# Values estimated by a neural network for known or invented materials

ML-r2SCAN shifted to the HSE06 gap gives KBrF2 (space group R-3m) a nc(589 nm) of 1.82.
ML-r2SCAN+U+rVV10 shifted to the HSE06 gap predicts that TlAgCo₂Cl₆ (space group C2/c) has a nc(589 nm) of 1.90.
ML-r2SCAN+rVV10 shifted to the HSE06 gap predicts that RbAuPSeS₂ (space group C2/m) has a nc(589 nm) of 2.54.
ML-r2SCAN shifted to the HSE06 gap predicts that BaCa₂B₃C₂N₇ (space group P2₁) has a nc(589 nm) of 2.00.
ML-r2SCAN shifted to the HSE06 gap predicts that Y₅AgTe₈ (space group I4̄) has a nc(589 nm) of 4.08.
ML-r2SCAN shifted to the HSE06 gap predicts that Zr₂TiO₆ (space group P2/c) has a nc(589 nm) of 2.23.
ML-r2SCAN+rVV10 shifted to the HSE06 gap predicts that Cs₂CdIBr₃ (space group Cm) has a nc(589 nm) of 1.84.
ML-r2SCAN shifted to the HSE06 gap predicts that KGdCuO₃ (space group C2/m) has a nc(589 nm) of 1.87.